Surrogate-model predictions for real and hypothetical materials.

Calculations on Fr2AgAlF6 (#225) with ML-rev-vdW-DF2 yield a predicted band gap of 3.33 eV.
With an ML model of the study of a defect (r2SCAN, against HSE06's band edges), we obtain for the H(i) defect in K3TcN3 (#14) (remark: further charges may be stable) a defect's formation energy in mid-gap, under the growth that favours it of 1.12 eV.
With ML-DFT (r2SCAN), we obtain for Ca4ZnIn (#15) a plasma frequency of 2.59 eV.
With ML-DFT (r2SCAN), we obtain for one platinum and one aluminum atom with their lattice sites swapped in PtZn2Al4 (#63) (charge: 0) an energy to exchange two nearby atoms of 1.44 eV.
Calculations on a-SiO2/(Y,Gd)Ox/a-HfO2 (Y:Gd = 75:25 in the interlayer) with ML-DFT (r2SCAN) (remark: a learned potential made the glass; this method failed a lab check; the HfO2 is largely crystalline) yield a threshold shift of -0.410 V.
With ML-r2SCAN+rVV10, we obtain for TlAg3ZrSe4 (#5) a bulk modulus of 27.9 GPa.
Calculations on Zn0.125Cd0.875S0.125Se0.875/Si0.25Ge0.75 on Ge(110) with ML-HSE06 with spin–orbit coupling (remark: this method failed a lab check) yield a hole barrier from the first layer into the second of -1.07 eV.
Calculations on W(110) on YVO4(100) (zircon structure) with ML-r2SCAN+rVV10 (remark: this method failed a lab check) yield a work of separation of 1.44 J/m².
Calculations on one nickel and one tungsten atom with their lattice sites swapped in Sn2NiWO6 (#225) (charge: 0) with ML-r2SCAN+U yield an energy to exchange two nearby atoms of 2.67 eV.
With ML-HSE06 with spin–orbit coupling, we obtain for the interface of SiGe (Ge content 50%) with SiSn (Sn content 3.125%), pseudomorphic on Ge(001) (remark: this method failed a lab check) an electron barrier from the first layer into the second of -0.37 eV.
With ML-hybrid DFT (HSE06), we obtain for Tl2SnPo (#141) a formation energy of -0.07 eV/atom.
With ML-r2SCAN+U, we obtain for Na3O2(BO3) (#55) (remark: without LO-TO splitting) a highest zone-center phonon frequency of 1432 cm-1.